Estimates, from a fitted model

material=Rb₂Sn₀.₉₃In₀.₀₇I₅.₉₃, property=ML-estimated energy gap, value=1.27 electronvolts
material=silicon tetraboride (space group R-3m), property=ML-estimated tensile modulus, value=255 GPa